# Neural-network predictions for possibly hypothetical materials (not calculations)

- Cs2Hg3Se4 (Ibam, no. 72): ML-HSE electronic permittivity 5.49
- I4/mcm TiSb2(101) on a Fd-3m Gd2Sn2O7(110) substrate: ML-r2SCAN+rVV10 with HSE06 band edges (remark: this method failed a lab check; 4f levels left out) electron barrier 1.14 eV
- film of P-3m1 HfS2(0001) on I41/a SrAu2O4(110): ML-r2SCAN+rVV10 with HSE06 band edges valence offset (film less substrate) 0.37 eV
- (010)-oriented ScMoBC surface (Cmcm, no. 63): ML-GGA-PBEsol work function 3.01 eV
- I4/mmm BaO2(001) on F-43m ZnSe(110): ML-r2SCAN+rVV10 (remark: this method failed a lab check) work of separation 0.33 J/m²
- (201)-oriented MgNb2O4 surface (Pm, no. 6): ML-r²SCAN ionization energy 3.59 eV
- praseodymium titanate (Pr2Ti2O7) (Fd-3m, no. 227): an ML model of an optimally tuned hybrid with spin-orbit coupling (remark: 4f levels left out) estimated band gap 4.78 eV
- PtIn2Se5 (C2/c): ML-r2SCAN+rVV10 bulk modulus 41.7 GPa
- (130)-oriented HfPt surface (Cmcm, no. 63): ML-GGA-PBEsol work function 4.15 eV
- (11-3)-oriented ZrNi3Ge2 surface (C2/m, no. 12): ML-RPBE adsorption energy of H by RPBE -0.64 eV
- SrSnF4 (P4/mmm), at 300 K: ML-r²SCAN isotopically pure lattice thermal conductivity 2.31 W/(m K)
- Y3Sc3Pt10Se2 (I4/mmm, no. 139), one selenium and one platinum atom with their lattice sites swapped, charge: 0: ML-r²SCAN energy to exchange two nearby atoms 2.03 eV
- GaAs/Si0.03125Ge0.96875 on In0.875Al0.125As(001): ML-HSE06 with spin–orbit coupling (remark: this method failed a lab check) electron barrier from the first layer into the second -0.08 eV
- Si1−xGex (x = 0.71875)/Al0.9375Ga0.0625As0.8125P0.1875, pseudomorphic on Si0.75Ge0.25(001): ML-HSE06 with spin–orbit coupling (remark: this method failed a lab check) electron barrier from the first layer into the second -0.15 eV
- LaRh3 on BAs(110): ML-r²SCAN interface energy 0.08 J/m²
- Sc3Mn4Al15Re2 (P2/m): ML-r²SCAN formation energy -0.36 eV/atom
- Fm-3m NaF(100)/P21/c Sr2B2O5(001) junction: ML-r2SCAN+rVV10 (remark: this method failed a lab check) work of separation 0.58 J/m²
- OSe4Br bilayer: ML-r2SCAN+rVV10 (remark: this method failed a lab check) work of separation 0.273 J/m²
- Ga16SiAs15 (I-43m, no. 217): ML-r2SCAN, quasi-harmonic to first order mean linear thermal expansion at 300 K by r2SCAN 6.7 10⁻⁶/K
- a-(B2O3)0.56(Al2O3)0.25(P2O5)0.19: ML-r2SCAN+rVV10 (remark: a learned potential made the glass) density 2.16 g/cm³
- RhAs2 (P21/c), O on As's site: ML-r2SCAN with HSE06 band edges (remark: further charges may be stable) transition level above valence band (0/-1) 0.35 eV
- Ti3PdAl4 (P4/mmm, no. 123): ML-r²SCAN bulk modulus 127 GPa
- Fm-3m HfB12(100)/Fm-3m Cu(110) junction, fit 3: ML-r2SCAN+rVV10 (remark: this method failed a lab check) work of separation 3.17 J/m²
- CsK3Se2Br8 (I4/mmm, no. 139): ML-r2SCAN+rVV10 formation energy -1.19 eV/atom